README: all listed values are machine-learned estimates of what the stated method would give and should not be cited as calculations or measurements. Some random noise has been added.

Density functional theory with ML-r2SCAN puts the dopant segregation energy for a single O interstitial at the interface of WSi2 on Si(001) (remark: an idealized interface) at about 0.1 eV.
For zinc-blende GaAs with Hf at an interstitial site sitting right next to an interstitial Ni atom, the neutral-state binding energy at the ML-HSE06 level of theory is 1.07 eV.
We consider the nearest-neighbour configuration of one Y atom in place of a host Si atom and the Al-on-Si substitution in SiGe, for which the ML-HSE06 pair stabilization energy (energy saved by combining two neutral defects into a neutral complex) is 0.6 eV.
Property: association energy (energy released on pairing, with all species neutral); system: the 1NN complex of the Ta interstitial with substitutional C on the Zn site in ZnS (F-43m); ML-HSE06 value: 5.7 eV.
Q: What is the ML-r2SCAN impurity-modified work of separation for the Ta(110)/spinel-type MgAl2O4(001) boundary decorated with a sheet density of 1.2e15 S atoms per cm² (remark: not checked against measurements)? A: 0.25 J/m².
Next is an interstitial Hf atom paired with Y occupying one Ge site at nearest-neighbour distance in SiGe, ordered as zinc blende (the real alloy is random), where ML-HSE06 puts the neutral binding energy (referenced to the two isolated neutral defects, positive if pairing is favoured) at 2.51 eV.
Q: What is the ML-r2SCAN interface segregation energy (referenced to the dopant inside the semiconductor, negative if the best interface site attracts it) for one Co atom in an interstitial position where ScRu meets Si(111) (remark: an idealized interface)? A: -2.0 eV.
Q: What is the ML-r2SCAN interfacial segregation energy for the S_Ge substitutional defect at the junction of ZrSi and Ge(001) (remark: an idealized interface)? A: -2.9 eV.
Turning to a single W interstitial as a nearest neighbour of a single Al interstitial in monoclinic ZrO2, the ML-HSE06 pairing energy (isolated neutral defects minus neutral pair, positive if bound) amounts to -0.8 eV.
Density functional theory with ML-r2SCAN puts the work of adhesion (energy per area to part the interface into relaxed surfaces, leaving the impurity where the energy is lower) for TiN(001) deposited over 6.6e14 atoms/cm² of O on TiO2-ended SrTiO3(001) (cubic perovskite structure) (remark: not checked against measurements) at 0.42 J/m2.
We consider a single Li interstitial sitting between the BaGe film and the Si(001) surface (remark: an idealized interface), for which the ML-r2SCAN segregation energy (best interface site versus semiconductor bulk, negative values favour pile-up) is 0.10 eV.
If you need the binding energy (neutral pair relative to its separate neutral parts, positive if bound) for a defect pair in SiC (P63mc) with a single F interstitial next to a single Sb atom replacing C, ML-HSE06 gives 2.9 eV.
Estimated bulk-to-interface transfer energy (dopant energy at the best interface site minus that in the semiconductor) for a substitutional Sb atom at the interface between amorphous Dy2O3 and SiGe(001) (remark: an idealized interface; a learned potential made the glass) (ML-r2SCAN): -0.11 eV.
According to ML-HSE06, the binding energy (neutral pair relative to its separate neutral parts, positive if bound) for the nearest-neighbour pair of an extra B atom between lattice sites and the Li_i defect in SiGe (F-43m) equals 1.44 eV.
The ML-r2SCAN+rVV10 prediction for the separation energy per unit area (after relaxation, impurity kept on the side that minimizes the energy) of the interface between Pb(001) and TiO2-ended SrTiO3(001) (cubic perovskite structure) containing H at 1.78 monolayer coverage (remark: this method failed a lab check: a work of adhesion's change between two substrates) is 0.33 J/m².
